These calculated values have been blurred a little, so none is exact.

Method: approximate r2SCAN+rVV10 with HSE06 band edges; property: electron barrier; structure: the TiIr$_3$(100) [Pm$\bar{3}$m]/Tb$_2$O$_2$Te(102) [I4/mmm] contact (remark: this method failed a lab check: a barrier's change between two metals on one substrate; 4f levels left out); value: about 0.64 eV.
In approximate r2SCAN+rVV10 with HSE06 band edges, the electron barrier associated with Fe(110) in contact with Ti-terminated PbTiO$_3$(100) is about 0.5 eV.
Within the approximate r2SCAN+rVV10 with HSE06 band edges approximation, the electron barrier for the Zr$_3$AlN(001) [Cmcm]/RbLuO$_2$(0001) [R$\bar{3}$m] contact (remark: this method failed a lab check: a barrier's change between two metals on one substrate) takes the value 4.3 eV.
Note on the SrSn(010) [Cmcm]/SiC(110) [F$\bar{4}$3m] contact (remark: this method failed a lab check: a barrier's change between two metals on one substrate): electron barrier with approximate r2SCAN+rVV10 with HSE06 band edges is about 0.63 eV.
